Crystal; Space group; Case; Method; Remark; Result
orthorhombic PrBiAl2O6; No. 44; -; ML-r2SCAN; -; maximum shear piezoelectric coefficient d 23 pC/N
rhombohedral MnVGaRu3; No. 146; -; ML-r2SCAN; -; −ε′/ε″ (633 nm) 0.0
trigonal Ba3MnTm2O6; No. 164; calculated at 300 K; ML-r2SCAN+U; -; phonon frequency at which cumulative κ_lat reaches 90% of the total 190 cm-1
LaGe; I41/amd; -; ML-r2SCAN; -; Re(ε) at 633 nm 5
monoclinic Ca2GaGeN; No. 11; -; ML-r2SCAN; -; estimated direct band gap deformation potential ∂Eg,dir/∂ln V 0.1 eV
orthorhombic ScInGaSn; No. 47; -; ML-r2SCAN; -; ρ 6.8 g/cm³
tetragonal Mn(PF6)2; No. 115; -; ML-r2SCAN+rVV10; -; hole effective mass mh* in the (001) plane 25 mₑ
monoclinic CaAg3Pt2; No. 12; -; ML-r2SCAN; -; CIE L* 78
orthorhombic BaPd3Si; No. 74; -; ML-r2SCAN; probably metallic, and in good metals electrons carry most of the heat; minimum phonon thermal conductivity 0.57 W m-1 K-1
triclinic CoSiTeSO4; No. 1; calculated at 300 K; ML-r2SCAN+U; -; median free path of the heat carriers 21 nm
AgNiMnSbO6; P6322; -; ML-r2SCAN+U; -; net spin moment 0.00 μB per atom
monoclinic Cs6Sn6Hg17Ge2Te34; No. 5; -; ML-r2SCAN+rVV10; -; cohesive energy 2.4 eV per atom
monoclinic Ho2MgSiO6; No. 14; -; ML-HSE06; 4f levels left out; estimated fundamental gap including spin–orbit effects 7.1 eV
Mn3SeO6; R-3; -; ML-r2SCAN+U and HSE06; -; electronic polarizability αe 14 Å³ per formula unit
orthorhombic SrGa4S7; No. 31; -; ML-r2SCAN shifted to the HSE06 gap; -; lowest photon energy with direct absorption coefficient α_dir ≥ 1 μm⁻¹ 3.9 eV
tetragonal Nb2TaPd; No. 123; -; ML-r2SCAN; -; interband imaginary permittivity ε″ at 1.5 eV 37